Machine-learning estimates for materials that may not exist (not calculations).

ML-r2SCAN run on orthorhombic In6Ni4La (Cmcm) finished: interband ε2 (1.5 eV) = 23
ML-r2SCAN run on orthorhombic Mn2ZrHf12PC10N (Pmmn) finished: interband ε2 (1.5 eV) = 20
ML-r2SCAN+rVV10 run on tetragonal Y10Sn2Sb6As4Rh3 (I4/mmm) finished: interband ε2 (1.5 eV) = 14
ML-r2SCAN run on orthorhombic In4Lu3Ge4 (Immm) finished: interband ε2 (1.5 eV) = 35
ML-r2SCAN run on monoclinic AgSrBa3 (Cm) finished: interband ε2 (1.5 eV) = 15
ML-r2SCAN run on Ca3Au2Ag2 (C2/m) finished: interband ε2 (1.5 eV) = 16
ML-r2SCAN run on Y3PdRh2 (P4/mmm) finished: interband ε2 (1.5 eV) = 13
ML-r2SCAN+U run on tetragonal Cr2YCaO8 (I-4m2) finished: interband ε2 (1.5 eV) = 0.36
ML-r2SCAN run on orthorhombic Nb6Si5 (Ccce) finished: interband ε2 (1.5 eV) = 27
ML-r2SCAN run on orthorhombic CoCu5 (Cmmm) finished: interband ε2 (1.5 eV) = 22
ML-r2SCAN run on tetragonal Ga3AuLa (I4mm) finished: interband ε2 (1.5 eV) = 32
ML-r2SCAN run on tetragonal InRh4Ca2As3 (P-4m2) finished: interband ε2 (1.5 eV) = 22
ML-r2SCAN run on hexagonal Co2La2Te (P63/mmc) finished: interband ε2 (1.5 eV) = 15
ML-r2SCAN run on orthorhombic GaFe4Ge (Pmc21) finished: interband ε2 (1.5 eV) = 25
ML-r2SCAN run on tetragonal NPtGe (I41md) finished: interband ε2 (1.5 eV) = 11
ML-r2SCAN run on CaAg2Si2 (I4/mmm) finished: interband ε2 (1.5 eV) = 10